Surrogate-model predictions

Crystal	Space group	Case	Functional	Remark	Result
bixbyite In2O3	-	Br on O's site next to Zn on In's site	surrogate HSE06	shallow levels aren't counted	CBM-referenced depth of ε(+1/0) 1.76 eV
monoclinic ZrO2	P21/c	Hf substituting for Zr in the first coordination shell of Ca at a site normally held by Zr	estimated HSE06	shallow levels aren't counted	distance of the 0/-2 level below the conduction band 3.95 eV
bromellite (BeO)	-	substitutional La on the Be site and an extra C atom between lattice sites side by side	ML-HSE06	shallow levels aren't counted	transition level below conduction band (+3/+2) 7.09 eV
rhombohedral perovskite LaAlO3	-	nearest-neighbour pair of a single La vacancy and Zn occupying one Al site	ML-estimated HSE06	shallow levels aren't counted	-2/-3 level below the conduction band minimum 4.11 eV